Estimates for ideal, clean interfaces

Calculations on δ-UO3(110)/hexagonal SrIn2P2(10-10) with ML-estimated r2SCAN+rVV10 yield a work per unit area to separate the interface into two free surfaces of 0.92 J m-2.